The following values are all machine-learning estimates of the named functional's results, rather than calculations or measurements. Some random noise has been added.

The ML-HSE06 binding energy (energy cost of separating the pair) for neutral defects for a complex of sulfur incorporated on the nitrogen sublattice and an interstitial molybdenum atom in 2H-aluminium nitride is 0.67 eV.
According to ML-HSE06, the binding energy (positive if they attract) (between neutral defects) for interstitial Cl next to interstitial N in tetragonal SrTiO3 (I4/mcm) equals 1.4 eV.
According to ML-HSE06, the binding energy (positive if they attract) (between neutral defects) for a defect pair of the O vacancy and a Co-for-Ge substitution (VO–CoGe) in quartz-type GeO2 equals 2.80 eV.
ML-HSE06 | the La-on-W substitution in the first coordination shell of the P-on-W substitution in ML WSe$_{2}$ | pairing energy (isolated neutral defects minus neutral pair, positive if bound) | about 1.6 eV
The binding energy (drop in energy from two distant neutral defects to one neutral pair) that ML-HSE06 assigns to the nearest-neighbour configuration of As at a site normally held by Se and one Ta atom adsorbed on the sheet in ML WSe$_{2}$ is 0.85 eV.
Entry for a nearest-neighbor Cr_In–V_P pair in ZB InP: ML-HSE06 E_bind (isolated defects minus complex) for neutral pair from neutral constituents = -0.2 eV.
As for the silicon-tungsten pair (Si_As–Wᵢ) in B3 aluminium arsenide, the complex binding energy (neutral defects, energy released on pairing) with ML-HSE06 comes out at 1.94 eV.
Evaluating the association energy for neutral defects (> 0 is attractive) for the lanthanum-yttrium pair (LaC–YC) in cubic diamond (carbon) with ML-HSE06 gives about 2.52 eV.
The neutral complex binding energy obtained with ML-HSE06 for C substituting for S paired with a single Sc atom replacing W at nearest-neighbour distance in ML WS$_{2}$ is 1.3 eV.
